Estimated by a model fitted to DFT

We ran surrogate r2SCAN+rVV10 on the Co2B(211) (I4/mcm)/Ag2F(01-11) (P-3m1) interface and found that its work of separation is 2.23 J/m².

When the Ag(110) (Fm-3m)/KHoS2(0001) (R-3m) interface is calculated with surrogate r2SCAN+rVV10 (remark: this method failed a lab check: work of separation), the work of separation is 0.32 J/m².